P-6m2 MoP(10-11) on Fm-3m CaF2(110), fit 4 by ML-r²SCAN+rVV10 (remark: this method failed a lab check) -> interfacial work of separation 0.72 J/m2
film of Y2SiO5(11-1) (C2/c) on YRh2(111) (Fd-3m) by ML-r²SCAN+rVV10 (remark: this method failed a lab check) -> interfacial work of separation 2.29 J/m2
film of Sr2In2O5(100) (Ima2) on Si(100) (Fd-3m), fit 2 by ML-r²SCAN+rVV10 (remark: this method failed a lab check) -> interfacial work of separation 3.16 J/m2
film of GaSb(110) (F-43m) on BaTiO3(11-20) (R3m) by ML-r²SCAN+rVV10 (remark: this method failed a lab check) -> interfacial work of separation 0.72 J/m2
film of Ti9Se2(010) (Pbam) on Cu2WS4(001) (I-42m) by ML-r²SCAN+rVV10 (remark: this method failed a lab check) -> interfacial work of separation 1.23 J/m2
film of PbTiO3(100) (P4mm) on TiO2(110) (P4_2/mnm) by ML-r²SCAN+rVV10 (remark: this method failed a lab check) -> interfacial work of separation 1.18 J/m2
film of BaMg2P2(0001) (P-3m1) on NaF(100) (Fm-3m) by ML-r²SCAN+rVV10 (remark: this method failed a lab check) -> interfacial work of separation 0.53 J/m2
P4mm BaTiO3(110) on C2/c V2Se9(110) by ML-r²SCAN+rVV10 (remark: this method failed a lab check) -> interfacial work of separation 0.65 J/m2
F-43m InAs(100) on P42/nmc HgI2(001) by ML-r²SCAN+rVV10 (remark: this method failed a lab check) -> interfacial work of separation 0.32 J/m2
film of V2C(110) (Pbcn) on Sr3BiN(110) (Pm-3m) by ML-r²SCAN+rVV10 (remark: this method failed a lab check) -> interfacial work of separation 2.06 J/m2
film of CaHBr(001) (P4/nmm) on InS(010) (Pnnm) by ML-r²SCAN+rVV10 (remark: this method failed a lab check) -> interfacial work of separation 0.17 J/m2
film of AgCl(100) (Fm-3m) on Bi2O2Se(103) (I4/mmm) by ML-r²SCAN+rVV10 (remark: this method failed a lab check) -> interfacial work of separation 0.71 J/m2
film of BaCu2O2(001) (I4_1/amd) on NbO(100) (Pm-3m) by ML-r²SCAN+rVV10 (remark: this method failed a lab check) -> interfacial work of separation 3.33 J/m2
film of CdTe(110) (F-43m) on Ga3PO7(11-20) (R3m) by ML-r²SCAN+rVV10 (remark: this method failed a lab check) -> interfacial work of separation 1.09 J/m2
film of NbO(100) (Pm-3m) on CeO2(110) (Fm-3m) by ML-r²SCAN+rVV10 (remark: this method failed a lab check) -> interfacial work of separation 3.12 J/m2
film of Pb3O4(100) (Pbam) on MoTe2(0001) (P6_3/mmc), fit 2 by ML-r²SCAN+rVV10 (remark: this method failed a lab check) -> interfacial work of separation 0.31 J/m2
film of TiC(100) (Fm-3m) on TiAl3(001) (I4/mmm) by ML-r²SCAN+rVV10 (remark: this method failed a lab check) -> interfacial work of separation 3.02 J/m2
film of Bi4Se3(0001) (R-3m) on ZnGeN2(100) (Pna2_1) by ML-r²SCAN+rVV10 (remark: this method failed a lab check) -> interfacial work of separation 0.70 J/m2
film of HfPdSn(110) (F-43m) on ZnTe(110) (F-43m) by ML-r²SCAN+rVV10 (remark: this method failed a lab check) -> interfacial work of separation 1.91 J/m2
film of K2Se3(100) (Cmc2_1) on C(111) (Fd-3m) by ML-r²SCAN+rVV10 (remark: this method failed a lab check) -> interfacial work of separation 2.08 J/m2
Fm-3m ErSb(100) on Cmc21 Bi2GeO5(110), fit 2 by ML-r²SCAN+rVV10 (remark: this method failed a lab check) -> interfacial work of separation 1.02 J/m2
Pna21 ZnCl2(010) on P42/mnm TiO2(101) by ML-r²SCAN+rVV10 (remark: this method failed a lab check) -> interfacial work of separation 0.90 J/m2
P6/mmm YSi2(11-20) on Pm-3m ErMg(100) by ML-r²SCAN+rVV10 (remark: this method failed a lab check) -> interfacial work of separation 2.45 J/m2
P63/mmc Mo2GaC(0001) on F-43m TaRuSb(110) by ML-r²SCAN+rVV10 (remark: this method failed a lab check) -> interfacial work of separation 4.37 J/m2